Estimates from a network trained on simulations for real and hypothetical materials.

When Mg2MnNi3 in P4/mmm is calculated with ML-r²SCAN, the ω_p is 5.30 eV.